Machine-learning estimates, not calculations

Q: What does surrogate DFT-HSE06 give for S migration by the vacancy mechanism in SiC [F-43m] (3C, on Si's site, paired with a vacancy of Si, charge +2)?
A: The migration barrier is 6.64 eV.

Q: What does ML-predicted DFT-r2SCAN give for Tiᵢ migration in zinc blende ZnS (q=+4)?
A: The migration barrier is 2 eV.

Task: estimate the ML-DFT-r2SCAN result for Y migration by the interstitial mechanism in MgO [Fm-3m] (rock-salt, charge +3).
Answer: migration barrier 3.06 eV

Task: estimate the ML-DFT-HSE06 result for diffusion of the As_O-V_O complex in monoclinic HfO₂ (q=+1).
Answer: migration barrier 2.85 eV

Task: estimate the surrogate DFT-r2SCAN result for Mo migration by the interstitial mechanism in InGaAs2 [P-4m2] (ordered zinc-blende, charge +4).
Answer: migration barrier 1.38 eV

Task: estimate the ML-predicted DFT-r2SCAN result for Fᵢ migration in bixbyite Sc₂O₃ (q=+1).
Answer: migration barrier 2.21 eV

Q: What does ML-estimated DFT-r2SCAN give for Agᵢ migration in ordered zinc blende Si₀.₅Ge₀.₅ (q=0)?
A: The migration barrier is 0.45 eV.

Task: estimate the ML-DFT-r2SCAN result for Feᵢ migration in ZnTe (q=0).
Answer: migration barrier 0.51 eV

Q: What does ML-DFT-r2SCAN give for Heᵢ migration in ordered crystalline InGaZnO₄ (q=+2)?
A: The migration barrier is 0.9 eV.

Task: estimate the estimated DFT-HSE06 result for Inᵢ migration in rhombohedral LiTaO₃ (q=+1).
Answer: migration barrier 1.2 eV

Task: estimate the ML-estimated DFT-r2SCAN result for Snᵢ migration in ZnSe (q=+2).
Answer: migration barrier 0.96 eV

Task: estimate the ML-predicted DFT-r2SCAN result for Sbᵢ migration in garnet Y₃Al₅O₁₂ (q=+3).
Answer: migration barrier 1.36 eV

Q: What does surrogate DFT-r2SCAN give for Agᵢ migration in ordered ferroelectric Hf₀.₅Zr₀.₅O₂ (q=0)?
A: The migration barrier is 1.16 eV.

Task: estimate the surrogate DFT-HSE06 result for Sbᵢ migration in diamond-cubic C (q=+1).
Answer: migration barrier 5.76 eV

Q: What does ML-DFT-r2SCAN give for Si migration by the interstitial mechanism in AlN [P63mc] (wurtzite, charge +2)?
A: The migration barrier is 1.37 eV.

Q: What does ML-DFT-HSE06 give for Gaᵢ migration in Si (q=0)?
A: The migration barrier is 1.26 eV.

Task: estimate the ML-DFT-HSE06 result for Mn migration by the vacancy mechanism in SnO2 [P42/mnm] (rutile, on Sn's site, paired with a vacancy of Sn, charge -4).
Answer: migration barrier 2.65 eV

Task: estimate the estimated DFT-HSE06 result for W migration by the vacancy mechanism in In2O3 [Ia-3] (bixbyite, on In's site, paired with a vacancy of In, charge 0).
Answer: migration barrier 3.39 eV

Task: estimate the ML-estimated DFT-r2SCAN result for Znᵢ migration in β-Si₃N₄ (q=0).
Answer: migration barrier 0.14 eV

Q: What does estimated DFT-r2SCAN give for W migration by the interstitial mechanism in GaN [P63mc] (wurtzite, charge 0)?
A: The migration barrier is 1.7 eV.

Q: What does ML-predicted DFT-r2SCAN give for Zr migration by the interstitial mechanism in Al2O3 [C2/m] (θ-phase, charge 0)?
A: The migration barrier is 0.95 eV.

Task: estimate the ML-DFT-HSE06 result for Bᵢ migration in orthorhombic Si₂N₂O (q=+1).
Answer: migration barrier 1.55 eV